Predictions of a model fitted to DFT for possibly hypothetical materials:

| Crystal | Space group | Theory | E_form [eV atom⁻¹] |
|---|---|---|---|
| CaGeVO5 | C2/c | ML-r2SCAN | -2.60 |
| rhombohedral Ag₂Te₉N₃O₂₃ | R-3m | ML-r2SCAN | -0.71 |
| Ca6Bi4P9Pd8 | I-4m2 | ML-r2SCAN | -0.81 |
| trigonal Sc₆In₂O | P-3m1 | ML-r²SCAN+rVV10 | -1.08 |
| orthorhombic Se₁₀Sn₆Sb | Amm2 | ML-r2SCAN | -0.41 |
| triclinic CaMg₄Ni₈Pd₂ | P-1 | ML-r2SCAN | -0.19 |
| orthorhombic Th₂Mn₄Ni₂Te₃Se₈ | Fmm2 | ML-r2SCAN | -1.00 |
| monoclinic Zn₂SiTe₄ | P2₁/c | ML-r²SCAN+rVV10 | -0.30 |
| orthorhombic Mo₁₂PtSi₃ | Pmmm | ML-PBEsol | -0.31 |
| orthorhombic NdCu₂Ag | Cmmm | ML-r2SCAN | -0.16 |
| monoclinic Mg₁₅Zr₁₆PoO₄₈ | Cm | ML-r2SCAN | -3.30 |
| monoclinic KSr₃Se₂ | P2₁/m | ML-r2SCAN | -1.44 |
| trigonal Ce₄HfGa₂Si₆Ru₂ | P-3m1 | ML-r2SCAN | -0.76 |
| CsCuTiSeS2 | Cmcm | ML-r²SCAN+rVV10 | -1.26 |
| Ti6Fe3Co10Ir | P-3m1 | ML-r²SCAN+rVV10 | -0.36 |
| orthorhombic MgNi₂O₄ | Pbcm | ML-r²SCAN+U | -1.54 |